{"compound": "Ru2WO7", "space_group": "#74", "method": "ML-r2SCAN meta-GGA", "ρ(300 K) [μΩ-cm]": 33}
{"compound": "C16H16ClNO2", "space_group": "#2", "method": "ML-r2SCAN+rVV10", "estimated energy gap [eV]": 3.0}
{"compound": "K4BeO3", "space_group": "#2", "system": "(112) surface", "method": "ML-r2SCAN meta-GGA", "γ_surf [J/m²]": 0.3}
{"compound": "non-crystalline SnZnInOx (Sn:Zn:In = 74:15:11)", "method": "ML-r2SCAN meta-GGA", "remark": "a learned potential made the glass", "low-frequency dielectric constant": 15}
{"compound": "La3Sc2AsS6", "space_group": "#36", "system": "lanthanum monovacancy", "method": "ML-r2SCAN+rVV10 with HSE06 band edges", "remark": "further charges may be stable", "(0/-1) charge transition level above the VBM [eV]": 0.2}
{"compound": "Ca3MnCdS2O3", "space_group": "#166", "system": "(0001) surface, from the bulk band edges", "method": "ML-r2SCAN+rVV10", "ionisation energy [eV]": 4.5}
{"compound": "GaP0.875As0.125/Ga0.0625Al0.9375P heterostructure, (110) orientation, at the in-plane lattice constant of GaAs", "method": "ML-HSE06 + SOC", "remark": "this method failed a lab check", "conduction band offset E_c(second layer) − E_c(first layer) [eV]": -0.3}
{"compound": "NaAs2P2AtO6", "space_group": "#191", "method": "ML-r2SCAN+rVV10", "CBM effective mass [m_e]": 0.6}
{"compound": "CuAl3As2S2", "space_group": "#115", "method": "ML-r2SCAN+rVV10", "rigidity modulus [GPa]": 39}
{"compound": "non-crystalline hafnium magnesium oxynitride (Hf0.79Mg0.21O1.131N0.44)", "method": "ML-r2SCAN+rVV10", "remark": "a learned potential made the glass", "density (d) [g/cc]": 8.8}
{"compound": "gold(100)/single-layer MoSSe (Se side down) contact", "method": "ML-r2SCAN+rVV10 with HSE06 band edges", "remark": "this method failed a lab check", "φ_Bn [eV]": 0.9}
{"compound": "Fe3Mo", "space_group": "#221", "system": "pair of Fe_Mo and Mo_Fe antisite defects, charge: 0", "method": "ML-r2SCAN meta-GGA", "defect formation energy E_form of a closely spaced antisite pair [eV]": 0.1}
{"compound": "Na3LaCe2S6", "space_group": "#155", "method": "ML-HSE06 hybrid DFT", "total (electronic + ionic) dielectric constant": 14}
{"compound": "Li2NpZn2BiSe6", "space_group": "#2", "method": "ML-r2SCAN+rVV10", "hole effective mass [m_e]": 4}
{"compound": "ordered Mg0.25Cd0.75S", "space_group": "#31", "method": "ML-r2SCAN meta-GGA", "remark": "without LO-TO splitting", "highest-frequency Γ mode without LO–TO splitting [1/cm]": 345}
{"compound": "ZrSiO4", "space_group": "I41/amd", "system": "interstitial Cd", "method": "an ML model of the study of a defect (r2SCAN, against HSE06's band edges)", "remark": "further charges may be stable", "defect formation energy at mid-gap under the most favorable growth conditions [eV]": 4.4}
{"compound": "Zr8V4In3Au3C6", "space_group": "P1", "method": "ML-r2SCAN meta-GGA", "enthalpy of formation [eV atom⁻¹]": -0.7}
{"compound": "Be0.5Si0.5O1.29N0.14 in contact with gallium nitride", "method": "ML-r2SCAN with hybrid band edges", "remark": "a learned potential made the glass; this method failed a lab check", "conduction band offset E_c(insulator) − E_c(semiconductor) [eV]": 3.7}
{"compound": "Ni8Cr7O28(SeO4)", "space_group": "#1", "method": "ML-r2SCAN meta-GGA", "rigidity modulus [GPa]": 39}
{"compound": "Zr(SeO3)2", "space_group": "#148", "system": "(10-11) surface", "method": "ML-r2SCAN meta-GGA", "ionisation energy [eV]": 6.8}
{"compound": "Mg4As2Se", "space_group": "#227", "method": "ML-r2SCAN+rVV10", "CBM effective mass [m_e]": 0.24}
{"compound": "ordered Ba0.5Ca0.5CO3", "space_group": "#11", "system": "substitutional yttrium on the calcium site, at the defect's most favorable μ limit", "method": "ML-r2SCAN with HSE06 band edges", "remark": "further charges may be stable", "defect formation energy with E_F halfway between the VBM and CBM [eV]": 0.7}
{"compound": "Fe2Mo3Se4", "space_group": "#1", "system": "neutral selenium monovacancy, Se-rich chemical potentials", "method": "ML-r2SCAN meta-GGA", "energy of formation [eV]": 2.9}
{"compound": "Zr4BeN2", "space_group": "#63", "method": "ML-r2SCAN meta-GGA", "incompressibility [GPa]": 179}